Surrogate-model predictions.

ML-r2SCAN+rVV10 gives the Va_{S}^{×} defect in SnCoNiCuS4 (P1, No. 1) (sulfur-rich environment) a formation enthalpy of 2.23 eV.